* CaTi3ZnInC2 [P4/mmm, no. 123]: ML-r2SCAN meta-GGA free-carrier plasma frequency 2.81 eV